Estimated by a model fitted to DFT

We ran ML-predicted r²SCAN+rVV10 on hexagonal AlN(11-20) covered by hexagonal Cd(10-11) (remark: this method failed a lab check: work of separation) and found that its work of separation is 1.07 J/m². When a Cu(001) coating on BaO-ended BaTiO₃(001) (cubic perovskite type) is calculated with ML-predicted r²SCAN+rVV10 (remark: this method failed a lab check: a work of adhesion's change between two substrates), the work of separation is 0.68 J/m². When Pnnm CrB4(101) on P-3m1 Rb2PtC2(10-10) is calculated with ML-predicted r²SCAN+rVV10 (remark: this method failed a lab check: work of separation), the work of separation is 0.72 J/m². When cubic GaP(110) covered by hexagonal Be(0001) is calculated with ML-predicted r²SCAN+rVV10 (remark: this method failed a lab check: work of separation), the work of separation is 1.34 J/m². We ran ML-predicted r²SCAN+rVV10 on rhombohedral KBrO₃(11-20) covered by tetragonal W₅Si₃(101) (remark: this method failed a lab check: work of separation) and found that its work of separation is 3.53 J/m². When pyrite-type RuSe₂(100) covered by rock-salt NiO(100) is calculated with ML-predicted r²SCAN+rVV10, the work of separation is 0.89 J/m². We ran ML-predicted r²SCAN+rVV10 on tetragonal CaHCl(001) covered by rock-salt PaN(100) (remark: this method failed a lab check: work of separation) and found that its work of separation is 0.61 J/m². We ran ML-predicted r²SCAN+rVV10 on Pm-3m ErMg(110) on I-42d AgInS2(101) (remark: this method failed a lab check: work of separation) and found that its work of separation is 2.39 J/m². We ran ML-predicted r²SCAN+rVV10 on defect chalcopyrite ZnIn₂Te₄(001) covered by cubic TiC(100) (remark: this method failed a lab check: work of separation) and found that its work of separation is 0.9 J/m². We ran ML-predicted r²SCAN+rVV10 on cubic YB₁₂(110) covered by CsCl-type NdHg(110) and found that its work of separation is 3 J/m². When orthorhombic Pd₃Te₂(021) covered by cubic YPd₃(111) is calculated with ML-predicted r²SCAN+rVV10, the work of separation is 2.36 J/m². We ran ML-predicted r²SCAN+rVV10 on rhombohedral AgInO₂(01-12) covered by orthorhombic Si₂CN₄(100) and found that its work of separation is 1.36 J/m². When P-6m2 MoP(0001) on Cmcm TaB(111) is calculated with ML-predicted r²SCAN+rVV10, the work of separation is 5.65 J/m². We ran ML-predicted r²SCAN+rVV10 on F-43m HoAuSn(110) on P3221 SiO2(10-10) and found that its work of separation is 2.67 J/m². We ran ML-predicted r²SCAN+rVV10 on I4/mcm W5Si3(101) on P-31m Ta2N(11-2-1) and found that its work of separation is 4.6 J/m². We ran ML-predicted r²SCAN+rVV10 on RuAl(110) on Nb-ended Nb2AlC(0001) (211 MAX structure) (remark: this method has passed no lab check, and failed one on pairs that react) and found that its work of separation is 5.15 J/m².